1. Cu10CaSn12 [I-43m, cubic]: ML-r2SCAN+rVV10 modulus of rigidity (G) 29.8 GPa
2. ThTe (110) [Pm-3m] deposited on Cs2S3 (010) [Cmc21], lattice match 2: ML-r2SCAN+rVV10 (remark: this method failed a lab check) work of interfacial separation 1.39 J m-2
3. Sc4TaN5 [R-3m]: ML-r2SCAN heat of formation -2.04 eV atom⁻¹
4. Zr on CdS(10-10): ML-r2SCAN specific interface energy γi -1.78 J m-2
5. TiRe (100) [Pm-3m]/ZnTe (110) [F-43m]: ML-r2SCAN+rVV10 with HSE06 band edges (remark: this method failed a lab check) electron Schottky barrier 0.99 eV
6. Ti3SiC2/Cd2SeTe (110) stack: ML-r2SCAN specific interface energy γi -0.98 J m-2
7. HgV2O2F8 [P-1]: ML-r2SCAN+rVV10 heat of formation -2.65 eV atom⁻¹
8. MgCuAs [P63mc]: ML-r2SCAN predicted electronic band gap 0.00 eV